Estimated by a model fitted to DFT

| formula | symmetry | case | functional | remark | result |
|---|---|---|---|---|---|
| monoclinic HfO2 | P21/c | Fe on Hf's site next to interstitial Ni | surrogate HSE06 | - | complex binding energy (positive if bound) for (Fe_Hf–Ni_i)^{2-} from Fe_Hf^{2-} + Ni_i^{0} 0.9 eV |
| θ-Al2O3 | C2/m | interstitial H next to interstitial Li | surrogate HSE06 | - | complex binding energy (positive if bound) for neutral defects 4.25 eV |
| 3C-carborundum | F-43m, cubic | Ge substituting for Si next to interstitial H | ML-estimated HSE06 | - | complex binding energy (positive if bound) for (Ge_Si–H_i)^{-} from Ge_Si^{0} + H_i^{-} -0.09 eV |
| elemental silicon | - | interstitial Cl next to interstitial Ni | ML-estimated HSE06 | shallow levels aren't counted | (+/0) thermodynamic transition level above the valence band edge 1.02 eV |
| bixbyite diindium trioxide | Ia-3, cubic | Ca substituting for In next to interstitial Na | ML-estimated HSE06 | - | complex binding energy (positive if bound) for (Ca_In–Na_i)^{+} from Ca_In^{0} + Na_i^{+} 0.27 eV |
| gallium mononitride | - | W_i diffusion, net charge +4 | surrogate r2SCAN | - | migration barrier 1.48 eV |